Estimated by a model fitted to DFT

zinc-blende CdTe in F-43m, Ga on Cd's site next to Y on Cd's site | surrogate hybrid DFT (HSE06) | binding energy E$_{b}$ (energy cost of separating the pair) for Ga$_\text{Cd}^{+1}$ + Y$_\text{Cd}^{+1}$ -> (Ga$_\text{Cd}$-Y$_\text{Cd}$)$^{+2}$ -0.2 eV
diamond cubic silicon in Fd$\bar{3}$m, complex formed by an interstitial chromium atom and an interstitial vanadium atom | surrogate hybrid DFT (HSE06) (remark: shallow levels aren't counted) | (+2/+1) CTL above the VBM 0.28 eV
α-Al2O3 in R-3c, Be on Al's site next to P on O's site | ML-predicted hybrid DFT (HSE06) | binding energy E$_{b}$ (energy cost of separating the pair) for Be$_\text{Al}^{-1}$ + P$_\text{O}^{0}$ -> (Be$_\text{Al}$-P$_\text{O}$)$^{-1}$ 0.59 eV
HfO2 in Pca21, Sn on Hf's site next to W on Hf's site | ML-estimated hybrid DFT (HSE06) | binding energy E$_{b}$ (energy cost of separating the pair) for Sn$_\text{Hf}^{0}$ + W$_\text{Hf}^{+2}$ -> (Sn$_\text{Hf}$-W$_\text{Hf}$)$^{+2}$ 0.25 eV
zinc-blende gallium arsenide, complex formed by a tantalum-for-gallium substitution and an interstitial manganese atom | surrogate hybrid DFT (HSE06) (remark: shallow levels aren't counted) | (+1/0) CTL above the VBM 0.98 eV
TiO2 in P42/mnm, Ca migration by the vacancy mechanism, rutile, on Ti's site, paired with a vacancy of Ti, charge -6 | estimated hybrid DFT (HSE06) | migration barrier 1.96 eV
wurtzite aluminum nitride in P6$_{3}$mc, complex formed by a beryllium-for-aluminum substitution and a gallium-for-nitrogen substitution | surrogate hybrid DFT (HSE06) | binding energy E$_{b}$ (energy cost of separating the pair) for Be$_\text{Al}^{-1}$ + Ga$_\text{N}^{0}$ -> (Be$_\text{Al}$-Ga$_\text{N}$)$^{-1}$ 0.85 eV
c-boron nitride, complex formed by a hafnium-for-boron substitution and a magnesium-for-boron substitution | ML-estimated hybrid DFT (HSE06) (remark: shallow levels aren't counted) | (0/-1) CTL above the VBM 5.47 eV
zinc-blende indium phosphide in F$\bar{4}$3m, complex formed by a scandium-for-indium substitution and a zinc-for-indium substitution | ML-predicted hybrid DFT (HSE06) | binding energy E$_{b}$ (energy cost of separating the pair) for E$_{F}$ at midgap -0.01 eV
4H-silicon carbide, complex formed by a phosphorus-for-silicon substitution and a silicon-site vacancy | estimated hybrid DFT (HSE06) | binding energy E$_{b}$ (energy cost of separating the pair) for P$_\text{Si}^{+1}$ + V$_\text{Si}^{-4}$ -> (P$_\text{Si}$-V$_\text{Si}$)$^{-3}$ 1.92 eV
magnesium oxide in Fm$\bar{3}$m, Ge$_\text{i}$ migration, rock-salt, 4+ charge state | ML-DFT (r2SCAN) | migration barrier 2.39 eV
gallium phosphide in F$\bar{4}$3m, V$_\text{P}$-mediated Te$_\text{P}$ diffusion, zinc-blende, 2+ charge state | ML-predicted DFT (r2SCAN) | migration barrier 2.95 eV